# Surrogate-model predictions for possibly hypothetical materials

When C24H34Br2O12 in R-3m is calculated with ML-HSE, the predicted VBM–CBM gap is 5.27 eV.
When ZrTi3Ge2 in I4mm is calculated with ML-r²SCAN, the incompressibility is 130 GPa.
When amorphous Ti82B18 oxide is calculated with ML-r2SCAN with HSE06's shift (remark: a learned potential made the glass; this method failed a lab check), the predicted Tauc gap energy ET is 4.03 eV.
When SrTeO4 in Pbcn is calculated with ML-r²SCAN, the isotope-pure κph at T = 300 K, averaged over directions (BTE, r2SCAN) is 3.03 W m-1 K-1.